Calculated results with some random noise added

Task: estimate the approximate HSE06 result for substitutional Ca on the Al site paired with Cu at an interstitial site in sapphire (aluminum oxide).
Answer: (0/+1) level relative to the valence band maximum 2.8 eV

Q: What does approximate HSE06 give for substitutional Zn on the Sn site paired with substitutional Zn on the Sn site in tetragonal rutile tin dioxide (remark: the host may rearrange around Zn_Sn–Zn_Sn(0); the host may rearrange around Zn_Sn–Zn_Sn(-1))?
A: The acceptor ionization energy (-1/0) is 0.79 eV.

Task: estimate the approximate HSE06 result for substitutional Zr on the Y site paired with substitutional Zr on the Y site in cubic yttria.
Answer: (-2/-1) level relative to the valence band maximum 5.83 eV

Q: What does approximate HSE06 give for Fe on Ga's site next to Si on Ga's site in β-Ga2O3 [C2/m]?
A: The (0/+1) level relative to the valence band maximum is 3.25 eV.

Task: estimate the approximate HSE06 result for substitutional Ga on the Sn site paired with substitutional N on the O site in α-tin monoxide [P4/nmm].
Answer: (-2/0) level relative to the valence band maximum 0.74 eV

Q: What does approximate HSE06 give for Ga on Si's site next to P on Si's site in α-quartz SiO2 [P3221] (remark: the host may rearrange around Ga_Si–P_Si(-2))?
A: The (-2/0) level relative to the valence band maximum is 7.09 eV.

Q: What does approximate HSE06 give for substitutional Li on the Mg site paired with substitutional Sc on the Mg site in magnesium oxide (remark: at or just beyond a band edge in HSE06)?
A: The acceptor ionization energy (-1/0) is 6.75 eV.

Q: What does approximate HSE06 give for substitutional C on the S site paired with substitutional F on the S site in 2H-molybdenum disulphide?
A: The (-2/-1) level relative to the valence band maximum is 1.55 eV.

Task: estimate the approximate HSE06 result for substitutional Ga on the Si site paired with Si on the C site in 4H-silicon carbide [P6<sub>3</sub>mc] (remark: Ga_Si–Si_C can rearrange into a lower defect).
Answer: acceptor ionization energy (-1/0) 1.45 eV

Q: What does approximate HSE06 give for Sc on Hf's site next to Ta on Hf's site in HfO2 [Pca21]?
A: The (-2/-1) level relative to the valence band maximum is 4.99 eV.

Task: estimate the approximate HSE06 result for substitutional Al on the Ti site paired with substitutional Y on the Ti site in anatase titanium dioxide.
Answer: (-2/0) level relative to the valence band maximum 1.42 eV

Task: estimate the approximate HSE06 result for substitutional O on the N site paired with substitutional P on the Si site in β-silicon nitride.
Answer: (-2/0) level relative to the valence band maximum 4.35 eV

Task: estimate the approximate HSE06 result for Cl at an interstitial site in silicon.
Answer: (0/+1) level relative to the valence band maximum 1.27 eV

Q: What does approximate HSE06 give for B vacancy in h-BN [P63/mmc] (remark: v_B(-3) may not be converged; v_B can rearrange into a lower defect)?
A: The (-3/-2) level relative to the valence band maximum is 4.45 eV.

Task: estimate the approximate HSE06 result for substitutional N on the O site paired with H at an interstitial site in bixbyite indium(III) oxide [Ia-3].
Answer: (0/+3) level relative to the valence band maximum 1.18 eV

Task: estimate the approximate HSE06 result for substitutional Cl on the Te site paired with substitutional P on the Te site in zinc telluride (remark: the host may rearrange around Cl_Te–P_Te(-2)).
Answer: (-2/0) level relative to the valence band maximum 1.84 eV

Task: estimate the approximate HSE06 result for substitutional Al on the Si site paired with H at an interstitial site in sinoite (disilicon dinitride oxide).
Answer: (-2/0) level relative to the valence band maximum 4.74 eV

Q: What does approximate HSE06 give for substitutional N on the O site paired with substitutional Si on the Sc site in cubic scandia [Ia-3]?
A: The (+4/+5) level relative to the valence band maximum is 0.58 eV.

Q: What does approximate HSE06 give for substitutional Al on the Zr site paired with substitutional W on the Hf site in ordered Hf<sub>0.5</sub>Zr<sub>0.5</sub>O<sub>2</sub> [Pc] (chemically ordered alloy)?
A: The (+1/+2) level relative to the valence band maximum is 0.6 eV.

Task: estimate the approximate HSE06 result for a vacancy of Ga next to a vacancy of N in wurtzite GaN [P63mc] (remark: a lower state of v_Ga–v_N(+2) may be missing).
Answer: (+2/+3) level relative to the valence band maximum 0.84 eV

Task: estimate the approximate HSE06 result for Sc on Zr's site next to Si on Zr's site in monoclinic ZrO2 [P21/c].
Answer: acceptor ionization energy (-1/0) 0.87 eV

Q: What does approximate HSE06 give for As on Si's site next to Sb on Si's site in zinc-blende SiGe [F-43m] (an ordered alloy)?
A: The (+1/+2) level relative to the valence band maximum is 0.53 eV.

Q: What does approximate HSE06 give for the W vacancy paired with H at an interstitial site in tungstenite (tungsten disulfide) [P6<sub>3</sub>/mmc]?
A: The (-2/-1) level relative to the valence band maximum is 0.81 eV.

Task: estimate the approximate HSE06 result for substitutional S on the As site paired with substitutional Si on the Ga site in gallium arsenide.
Answer: (+1/+2) level relative to the valence band maximum 1.2 eV